Throughout this document, values are a machine-learned model's estimates of what the named functional would produce, not calculations or measurements. Some random noise has been added.

When Al (111) on MoSi2 (101) with Si at an areal density of 3.7 nm^-2 where the two meet (remark: not checked against measurements) is treated with ML-r2SCAN, the impurity-modified work of separation is 1.7 J/m².
Based on ML-r2SCAN, the work of separation (relaxed, with the impurity staying on whichever surface gives the lower energy) for the Ir (111)/B-terminated TiB2 (0001) stack with a sheet density of 5.4e14 Mn atoms per cm² between the layers (remark: not checked against measurements) is estimated at 3.3 J/m².
The short answer is that the ML-r2SCAN+rVV10 relaxed work of separation (impurity left on the energetically preferred surface) for an interface holding a sheet density of 4.7e14 H atoms per cm² between Ag (001) and SnO2 (110) (remark: this method failed a lab check: a work of adhesion's change between two substrates) is 0.6 J/m².
The short answer is that the ML-r2SCAN work of separation for an interface holding Al at 0.83 monolayer coverage between Sn (100) and B-terminated ScB2 (11-21) (remark: not checked against measurements) is about 1.4 J/m².
With ML-r2SCAN, the separation energy per unit area (after relaxation, impurity kept on the side that minimizes the energy) for the In (101)/Mo-terminated Mo2B (001) boundary decorated with 2.2e14 O atoms per square centimetre (remark: not checked against measurements) is 1.7 J/m².
For the relaxed work of separation (impurity left on the energetically preferred surface) of Sn (100) on Pd2Si (10-11) with 9.4e14 atoms/cm² of B trapped beneath the film (remark: not checked against measurements), ML-r2SCAN yields about 1.16 J/m².
For the Pt (001)/Li2O (110) interface with 7.9 atoms/nm² of Cl (remark: this method failed a lab check: a work of adhesion's change between two substrates), ML-r2SCAN+rVV10 gives the separation energy per unit area (after relaxation, impurity kept on the side that minimizes the energy) as about 0.83 J/m².
The ML-r2SCAN result for the relaxed separation work of an overlayer of Pt (111) on corundum-type Al2O3 (11-20) with 2.8 atoms of F per square nanometre at the buried interface (remark: not checked against measurements) is about 0.9 J/m².
Turning to Rh (111)/rutile-type TiO2 (101) with Cl at 10.0 atoms per nm² between film and substrate (remark: not checked against measurements), the ML-r2SCAN film-substrate work of separation (including relaxation, with the impurity remaining on the surface where it is more stable) amounts to 0.0 J/m².
The value we adopt for the ML-r2SCAN relaxed separation energy per unit area of the Co (0001)/quartz-type SiO2 (0001) boundary decorated with an amount of Cl equivalent to 0.38 ML (remark: not checked against measurements) is 0.1 J/m².
We consider the In (101)-on-TiO2-terminated SrTiO3 (001) interface carrying 9.2e14 F atoms per square centimetre (remark: this method failed a lab check: a work of adhesion's change between two substrates), for which the ML-r2SCAN+rVV10 work of separation is 1.2 J/m².
Within the ML-r2SCAN+rVV10 approximation, the work of adhesion (energy per area to part the interface into relaxed surfaces, leaving the impurity where the energy is lower) for AlN (11-20) coated with Re (0001), with H at a coverage of 0.38 ML at the boundary (remark: this method failed its lab check) takes the value about 1.8 J/m².
